compound; space group; system; functional; remark; result
amorphous C82Hf10Na8 oxide; -; -; ML-r2SCAN+rVV10; a learned potential made the glass; density (d) 3.47 g cm⁻³
SiSe2(010) [Ibam] on a Sb2Te3(0001) [R-3m] substrate; -; -; ML-r2SCAN+rVV10 with HSE06 band edges; -; valence band offset of the film with respect to the substrate -1.55 eV
NbPd3(112) [I4/mmm]/GaO2H(100) [Pnma] interface; -; -; ML-r2SCAN+rVV10 with HSE06 band edges; this method failed a lab check; electron Schottky barrier 1.09 eV
(110) Au3AsO4 surface; I-42m; -; ML-r²SCAN; -; γ_surf 0.13 J m-2
Ru3Si on top of a-Al2O3; -; -; ML-r²SCAN; "a learned potential made the glass; this method failed a lab check"; effective work function of the metal on the dielectric 4.49 eV
ScWGa2; Pnma; (100) surface; ML-r²SCAN; -; work function φ 3.84 eV
junction between AlSb and In0.25Al0.75As0.875P0.125 grown on GaSb(110); -; -; ML-HSE06 with spin–orbit coupling; this method failed a lab check; valence band offset of the first layer with respect to the second layer 0.43 eV
KMgF3(110) [Pm-3m]/La2O2Se(103) [I4/mmm] interface; -; -; ML-r2SCAN+rVV10; this method failed a lab check; work of interfacial separation 0.84 J m-2
In2O3(110) [Ia-3] on an AlGaN2(100) [Pmc21] [wurtzite (11-20)] substrate; -; -; ML-r2SCAN+rVV10 with HSE06 band edges; -; valence band offset of the film with respect to the substrate -1.17 eV
LuB3C3; P63/mcm; neutral Lu vacancy, lutetium-rich environment; ML-r²SCAN; -; E_f 6.41 eV
AgVO3; Pnma; temperature: 300 K; ML-r2SCAN+rVV10; -; k_L (no isotope scattering) 1.38 W m-1 K-1
BaCa2(PO4)2; R3m; -; ML-r²SCAN; -; bulk modulus B 86 GPa
AsSiP3; Pnma; -; ML-r²SCAN; -; hole eff. mass 0.62 m_e
Ga11Ni11O34; P21; -; ML-r2SCAN+U; -; ΔH_f -1.50 eV per atom
(001) Al2Si8TeSe2 surface; P21/c; -; ML-r2SCAN+rVV10; -; γ_surf 0.16 J m-2
Sr3Zn2Ga9; Immm; -; ML-r²SCAN; -; predicted band gap E_g 0.00 eV
junction between InAlAs (In content 81.25%) and Al0.4375Ga0.5625As0.3125Sb0.6875 grown on GaAs0.3125Sb0.6875(001); -; -; ML-HSE06 with spin–orbit coupling; this method failed a lab check; valence band offset of the first layer with respect to the second layer -0.40 eV
LiLaNdSbO6; P-1; -; ML-r2SCAN+D4; -; G-modulus 58 GPa
BaAl2GeTe5; I-4; -; ML-r²SCAN; -; predicted band gap E_g 1.48 eV
Ca3Hf6MgZn2N12; Pnma; -; ML-HSE06; -; ε_inf 6.97
Nb3Ti3Au2; P42/n; -; ML-r²SCAN; -; bulk modulus B 166 GPa
amorphous Sb15S5Te80; -; -; ML-HSE06; a learned potential made the glass; predicted bandgap without tail states 1.10 eV
Sc6C4Bi; Cmcm; -; ML-r²SCAN; -; ω_p 2.17 eV
AgTaO3/SrZrO3 on SrSnO3(001); -; -; an ML model of a dielectric-dependent hybrid with spin–orbit coupling; this method failed a lab check; valence band offset of the first layer with respect to the second layer 1.06 eV